The following values are all machine-learning estimates of the named functional's results, rather than calculations or measurements. Some random noise has been added.

In this work, the neutral-state binding energy for one Cu atom in an interstitial position adjacent to an interstitial Ru atom in SiGe (F-43m) at the ML-estimated HSE06 level is about 0.7 eV.
Property: defect-defect binding energy; system: the Cu_Ge substitutional defect and interstitial Al on neighbouring sites in SiGe, ordered as zinc blende (the real alloy is random) (remark: all defects neutral); ML-estimated HSE06 value: about 3.1 eV.
The value we adopt for the ML-estimated HSE06 pair binding energy (energy of the isolated neutral defects minus that of the neutral pair) of the nearest-neighbour pair of B at a site normally held by Ge and the Sc interstitial in SiGe, ordered as zinc blende (the real alloy is random) is 1.58 eV.
For an interstitial Ag atom attached to the N3V complex in silicon, the trap binding energy (last interstitial only, all species neutral, positive if trapped) at the ML-estimated HSE06 level of theory is 3.04 eV.
When a dopant-vacancy complex of composition MgSn3V in Ge (Fd-3m) (remark: all defects neutral) is treated with ML-estimated HSE06, the cumulative binding energy is 3.32 eV.
Q: What is the ML-estimated HSE06 neutral-pair binding energy (positive when the pair is more stable than its separate neutral parts) for one Ni atom in place of a host Si atom as a nearest neighbour of one Al atom in an interstitial position in SiGe? A: 2.7 eV.
ML-estimated HSE06 puts the attachment energy (one extra neutral interstitial joining a neutral cluster, positive if bound) for an extra S atom between lattice sites held at a vacancy whose nearest neighbours include four C in germanium at 3.3 eV.
For a system consisting of a defect pair in silicon with one Li atom in an interstitial position next to the Co_Si substitutional defect, the ML-estimated HSE06 pair binding strength (energy by which the neutral pair lies below its separate neutral constituents) is 1.62 eV.
